{"formula": "MoTeSe", "sg": "P-3m1", "case": "evaluated at temperature T = 300 K", "xc": "ML-r2SCAN+rVV10", "kL (no isotope scattering) [W/(m K)]": 23.9}
{"formula": "NaCuNiF6", "sg": "P-31c", "case": "evaluated at temperature T = 300 K", "xc": "ML-r2SCAN+U", "kL (no isotope scattering) [W/(m K)]": 4.1}
{"formula": "SiTe8Se7O32", "sg": "P1", "case": "at 300 K", "xc": "ML-r²SCAN", "kL (no isotope scattering) [W/(m K)]": 1.29}
{"formula": "Zn5Ni24FeO30", "sg": "C2/m", "case": "evaluated at temperature T = 300 K", "xc": "ML-r2SCAN+U", "kL (no isotope scattering) [W/(m K)]": 20.7}
{"formula": "CdSi2Ag4HgO8", "sg": "Cc", "case": "evaluated at temperature T = 300 K", "xc": "ML-r²SCAN", "kL (no isotope scattering) [W/(m K)]": 0.59}
{"formula": "Be3TeS2", "sg": "P-3m1", "case": "evaluated at temperature T = 300 K", "xc": "ML-r2SCAN+rVV10", "kL (no isotope scattering) [W/(m K)]": 23.9}
{"formula": "As2Te3", "sg": "P21/m", "case": "temperature: 300", "xc": "ML-r2SCAN+rVV10", "isotope-pure κph at T = 300 K, averaged over directions (BTE, r2SCAN) [W/(m K)]": 1.17}
{"formula": "YAuSnS3", "sg": "Cmcm", "case": "temperature: 300", "xc": "ML-r2SCAN+rVV10", "isotope-pure κph at T = 300 K, averaged over directions (BTE, r2SCAN) [W/(m K)]": 1.11}
{"formula": "NaLiCuSiO4", "sg": "Pmc21", "case": "evaluated at temperature T = 300 K", "xc": "ML-r2SCAN+U", "kL (no isotope scattering) [W/(m K)]": 5.0}
{"formula": "CsAl3GeSb2", "sg": "Ama2", "case": "temperature: 300", "xc": "ML-r²SCAN", "isotope-pure κph at T = 300 K, averaged over directions (BTE, r2SCAN) [W/(m K)]": 1.49}
{"formula": "Ba10TiBi3As5", "sg": "P-43n", "case": "temperature: 300", "xc": "ML-r2SCAN+rVV10", "isotope-pure κph at T = 300 K, averaged over directions (BTE, r2SCAN) [W/(m K)]": 0.79}
{"formula": "lead selenohypodiphosphate", "sg": "P21/c", "case": "evaluated at temperature T = 300 K", "xc": "ML-r2SCAN+rVV10", "kL (no isotope scattering) [W/(m K)]": 0.46}
{"formula": "CaZnCo2F8", "sg": "Cmmm", "case": "evaluated at temperature T = 300 K", "xc": "ML-r2SCAN+U", "kL (no isotope scattering) [W/(m K)]": 4.6}
{"formula": "Sc3TlO6", "sg": "R-3", "case": "evaluated at temperature T = 300 K", "xc": "ML-r²SCAN", "kL (no isotope scattering) [W/(m K)]": 6.8}
{"formula": "KCdAlSe3", "sg": "P-1", "case": "temperature: 300", "xc": "ML-r²SCAN", "isotope-pure κph at T = 300 K, averaged over directions (BTE, r2SCAN) [W/(m K)]": 0.65}
{"formula": "BaBeCdAsH3", "sg": "R3m", "case": "at 300 K", "xc": "ML-r²SCAN", "kL (no isotope scattering) [W/(m K)]": 3.24}
{"formula": "NdAgThTe4", "sg": "P2/m", "case": "evaluated at temperature T = 300 K", "xc": "ML-r2SCAN+rVV10", "kL (no isotope scattering) [W/(m K)]": 1.31}
{"formula": "MgZn5Ti12O30", "sg": "Pm", "case": "evaluated at temperature T = 300 K", "xc": "ML-r²SCAN", "kL (no isotope scattering) [W/(m K)]": 4.2}
{"formula": "Ta2Fe4ZnSi", "sg": "P4/mmm", "case": "temperature: 300", "xc": "ML-r2SCAN+rVV10", "isotope-pure κph at T = 300 K, averaged over directions (BTE, r2SCAN) [W/(m K)]": 25.3}
{"formula": "Be2Si2AsP3", "sg": "C2", "case": "evaluated at temperature T = 300 K", "xc": "ML-r²SCAN", "kL (no isotope scattering) [W/(m K)]": 90}
{"formula": "Cs2TeSe3", "sg": "P-3", "xc": "ML-r²SCAN", "isotope-pure κph at T = 300 K, averaged over directions (BTE, r2SCAN) [W/(m K)]": 0.289}
{"formula": "In6Ga7BiP14", "sg": "R3", "case": "evaluated at temperature T = 300 K", "xc": "ML-r²SCAN", "kL (no isotope scattering) [W/(m K)]": 9.1}
{"formula": "ScBe2AgS5", "sg": "I-42m", "xc": "ML-r²SCAN", "isotope-pure κph at T = 300 K, averaged over directions (BTE, r2SCAN) [W/(m K)]": 2.53}
{"formula": "FrCs3Cu4Te3Se7", "sg": "P212121", "case": "temperature: 300", "xc": "ML-r2SCAN+rVV10", "isotope-pure κph at T = 300 K, averaged over directions (BTE, r2SCAN) [W/(m K)]": 0.271}
{"formula": "trithorium tetraphosphide", "sg": "I-43d", "case": "evaluated at temperature T = 300 K", "xc": "ML-r²SCAN", "kL (no isotope scattering) [W/(m K)]": 4.7}
{"formula": "BaMg4Te5", "sg": "P213", "xc": "ML-r²SCAN", "isotope-pure κph at T = 300 K, averaged over directions (BTE, r2SCAN) [W/(m K)]": 0.78}
{"formula": "SrScNbSe4", "sg": "Pbcm", "xc": "ML-r²SCAN", "isotope-pure κph at T = 300 K, averaged over directions (BTE, r2SCAN) [W/(m K)]": 2.83}
{"formula": "Pb3O2(OH)2", "sg": "I-4", "xc": "ML-r²SCAN", "isotope-pure κph at T = 300 K, averaged over directions (BTE, r2SCAN) [W/(m K)]": 1.20}
{"formula": "Cu3TaTe3S", "sg": "R3m", "case": "at 300 K", "xc": "ML-r²SCAN", "kL (no isotope scattering) [W/(m K)]": 5.1}
{"formula": "Cu4Sn7S16", "sg": "R-3m", "case": "at 300 K", "xc": "ML-r2SCAN+rVV10", "kL (no isotope scattering) [W/(m K)]": 3.8}
{"formula": "cubic terbium sesquioxide", "case": "evaluated at temperature T = 300 K", "xc": "ML-r²SCAN", "kL (no isotope scattering) [W/(m K)]": 12.4}
{"formula": "CuTeAuSeS2", "sg": "Pnn2", "case": "temperature: 300", "xc": "ML-r²SCAN", "isotope-pure κph at T = 300 K, averaged over directions (BTE, r2SCAN) [W/(m K)]": 2.86}